Estimated by a model fitted to DFT

## 2H-MoS2 [P63/mmc], As on Mo's site next to La on Mo's site
estimated HSE06 results
pair binding energy (neutral defects, positive = bound): 1.06 eV

## 4H-SiC [P63mc, #186], O_i–Fe_Si center
ML-estimated HSE06 results
pair binding energy ((Fe_Si-O_i)¹⁺ formed from Fe_Si⁰ + O_i¹⁺, positive = bound): 1.11 eV

## ZrO2 [P42/nmc, #137], carbon hopping between interstitial positions, tetragonal, q = 0
surrogate r2SCAN results
migration barrier: 1.85 eV

## HfO2 [Pca21, #29], Y_Hf–Be_Hf center
ML-estimated HSE06 results
pair binding energy ((Be_Hf-Y_Hf)¹⁻ formed from Be_Hf⁰ + Y_Hf¹⁻, positive = bound): 0.99 eV

## alpha-GaN, Mn_i–V_N center
ML-predicted HSE06 results
pair binding energy ((V_N-Mn_i)³⁺ formed from V_N¹⁺ + Mn_i²⁺, positive = bound): -0.04 eV

## wurtzite ZnO [P63mc, #186], Zn_O–Ni_Zn center
ML-HSE06 results
pair binding energy (p-type limit, EF = Ev, positive = bound): 0.47 eV

## bixbyite In2O3, defect pair of vanadium in an interstitial position and an oxygen-site vacancy
ML-HSE06 results
pair binding energy ((V_O-vanadium_i)¹⁺ formed from V_O¹⁺ + vanadium_i¹⁺ + e⁻, positive = bound): 0.7 eV

## Ga2O3 [C2/m, #12], boron hopping between interstitial positions, β-phase, q = +1
estimated HSE06 results
migration barrier: 1.44 eV

## α-quartz SiO2, Se_O–As_Si center
ML-predicted HSE06 results
pair binding energy (n-type limit, EF = Ec, positive = bound): 1.16 eV

## zinc-blende ZnSe [F-43m, #216], O_i–Li_Zn center
ML-HSE06 results
pair binding energy ((Li_Zn-O_i)⁰ formed from Li_Zn¹⁻ + O_i¹⁺, positive = bound): 0.85 eV

## ZnS [F-43m, #216], V_Zn-mediated W_Zn diffusion, zinc-blende, q = +2
ML-predicted r2SCAN results
migration barrier: 2 eV

## beta-Si3N4 [P63/m, #176], P_Si–In_Si center
surrogate HSE06 results
pair binding energy ((In_Si-P_Si)⁴⁻ formed from In_Si¹⁻ + P_Si³⁻, positive = bound): -1.21 eV